These calculated values have been blurred a little, so none is exact

Crystal & Symmetry & System & Theory & Remark & Result \\
\hline
monoclinic HfO2 & - & Ba in place of one Hf atom next to a F_i interstitial & approximate HSE06 & Ba_Hf–F_i can rearrange into a lower defect; F_i can rearrange into a lower defect & binding energy associated with Ba_Hf(-2) + F_i(-1) → Ba_Hf–F_i(-3) 0.21 eV \\
diamond cubic Si & Fd-3m & Ge at a Si site paired with a N_i interstitial & approximate HSE06 & - & complex binding energy for total charge +1 -0.12 eV \\
α-Al2O3 & - & N_O-Y_Al pair & approximate HSE06 & - & binding energy of the complex formed via N_O(0) + Y_Al(0) → N_O–Y_Al(0) 0.49 eV \\